According to ML-DFT (r2SCAN), amorphous Zr78W22 oxide (remark: a learned potential made the glass) has a low-frequency dielectric constant of 20.
At the ML-DFT (r2SCAN) level, B2O3-SiO2-Al2O3 glass (28.6 mol% B2O3 and 21.8 mol% Al2O3, balance SiO2) (remark: a learned potential made the glass) shows a low-frequency dielectric constant of 4.5.
According to ML-DFT (r2SCAN), amorphous Mo56B44 oxide (remark: a learned potential made the glass) has a low-frequency dielectric constant of 9.
According to ML-DFT (r2SCAN), Si0.57B0.33Mg0.1OxNy glass (N/(N+O) = 0.26) (remark: a learned potential made the glass) has a low-frequency dielectric constant of 5.1.
At the ML-DFT (r2SCAN) level, Y2O3-doped Ta2O5 glass (6 mol% Y2O3) (remark: a learned potential made the glass) shows a low-frequency dielectric constant of 19.
According to ML-DFT (r2SCAN), SiO2-TiO2-PbO glass (38 mol% TiO2 and 23 mol% PbO, balance SiO2) (remark: a learned potential made the glass) has a low-frequency dielectric constant of 14.
According to ML-DFT (r2SCAN), In2O3-SnO2-HfO2 glass (40.8 mol% In2O3 and 12.7 mol% HfO2, balance SnO2) (remark: a learned potential made the glass) has a low-frequency dielectric constant of 16.
According to ML-DFT (r2SCAN), amorphous P35Al34Ca31 oxynitride with 70% N (remark: a learned potential made the glass) has a low-frequency dielectric constant of 11.
According to ML-DFT (r2SCAN), B2O3-SiO2-Na2O glass (29.6 mol% B2O3 and 18.5 mol% Na2O, balance SiO2) (remark: a learned potential made the glass) has a low-frequency dielectric constant of 4.9.
At the ML-DFT (r2SCAN) level, Si0.59H0.25C0.16 glass (ρ = 2.307 g/cm³) (remark: a learned potential made the glass) shows a low-frequency dielectric constant of 14.
At the ML-DFT (r2SCAN) level, MgO/Al2O3/P2O5-doped SiO2 glass (8.9 mol% MgO, 6.1 mol% Al2O3 and 5 mol% P2O5) (remark: a learned potential made the glass) shows a low-frequency dielectric constant of 4.4.
According to ML-DFT (r2SCAN), Hf28Ge27Ag24Se21 glass (remark: a learned potential made the glass) has a low-frequency dielectric constant of 21.